These calculated values have been blurred a little, so none is exact.

As for the interface between Ge and the Si(110) substrate, the valence band offset E_v(Ge) − E_v(Si) with approximate r²SCAN comes out at about 0.6 eV.
With approximate HSE, the E_b for neutral pair from neutral constituents (energy released on pairing) for Li on Al's site next to interstitial H in wurtzite AlN (P63mc) is about 4.8 eV.
For interstitial Ta (Ta(i)) diffusion in carborundum (SiC) (F-43m, 3C, +1 charge state) (remark: r2SCAN's barrier changed by -0.30 eV from the smaller supercell to the larger, so it may not be converged in the cell's size; In r2SCAN, at the lowest form, the triplet lies only +0.33 eV from the closed shell before it relaxes, and it has a path only in the smaller cell), the migration barrier for 3D diffusion at the approximate HSE level of theory is about 0.7 eV.
Within the approximate r²SCAN with hybrid band edges approximation, the valence-band offset ΔE_v (hole barrier) for Si0.8Hf0.2O1.71N0.19 on a 3C-SiC substrate (remark: a learned potential made the glass; this method failed its lab check) takes the value 2.1 eV.
With approximate dielectric-dependent hybrid + spin-orbit coupling, the valence band offset E_v(NaNbO3) − E_v(Ba0.5Pb0.5TiO3) for NaNbO3/BaxPb1−xTiO3 (x = 0.5), pseudomorphic on Ba0.5Pb0.5TiO3(001) is about -0.57 eV.
Result for Ga on Sn's site next to interstitial H in alpha-SnO (P4/nmm), approximate HSE level, E_b for n-type limit, E_F = E_c (energy released on pairing): about 2.17 eV.
Within the approximate r²SCAN approximation, the band offset shift (In0.5Al0.5P − In0.5Ga0.5P) for the In0.5Al0.5P/In0.5Ga0.5P(001) heterostructure with an interfacial P atom replaced by Sb (0.78×10¹⁴ per cm²) takes the value 0.0 eV.
The approximate r²SCAN (VASP, relaxed, k points: 3) prediction for the segregation energy with respect to a bulk site of Al for Si in plane 1 (site 5, with 2 Ti and 3 Si as neighbours) at a contact of amorphous Ti0.50Si0.50 on Si, wide sample 9 is -1.19 eV.
The impurity-induced band-offset change (Ge minus Si) for Pb incorporated on Ge or Si sites at the boundary between the Ge layer and the underlying Si(110) (1.59×10¹⁴ per cm²), according to approximate r²SCAN, is -0.02 eV.
The approximate r²SCAN (VASP, relaxed) prediction for the ΔΦ_Bn of the tin dopant replacing silicon at site 1 of atomic plane 3 (coordinated by 4 Si) at the interface between silicon and amorphous Mo0.33Si0.67, sample 3 is about -0.14 eV.
Property: migration barrier for 3D diffusion; system: the Zr–vacancy pair moving on the Ga sublattice in gallium monoarsenide (GaAs) (F-43m, zinc-blende, -2 charge state); approximate r²SCAN value: 1.90 eV.
Q: What is the approximate HSE E_b for (F(O)–N(O))^4+ formed from F(O)^1+ + N(O)^3+ (energy released on pairing) for a F dopant on an O site paired with a N dopant on an O site in bixbyite diindium trioxide (Ia-3)? A: about -1.18 eV.
For the (0/1+) level relative to the valence band maximum of a N interstitial in monoclinic hafnium(IV) oxide (P2_1/c) (remark: N_i can rearrange into a lower defect), approximate r²SCAN yields 2.13 eV.
Density functional theory with approximate r²SCAN puts the lowest calculated energy vs. the NN pair (charge +1, separation 4.52 Å) for a F dopant on an O site paired with a Ti dopant on a Hf site in monoclinic hafnium(IV) oxide at 0.13 eV.
Within the approximate r²SCAN approximation, the unrelaxed work of separation for largely disordered Zr3Ba/HfO2 (remark: a learned potential made the glass) takes the value about 3.59 J m-2.
